Estimated by a model fitted to DFT

surrogate HSE06 run on cuprite Cu2O, Br substituting for O paired with H at an interstitial site at nearest-neighbour distance (remark: shallow levels aren't counted) finished: location of ε(+2/+1) above the valence band edge = 0.31 eV
ML-HSE06 run on α-Al2O3, interstitial Be beside P at an O site finished: binding energy associated with P_O(+3) + Be_i(+2) → P_O–Be_i(+5) = -1.42 eV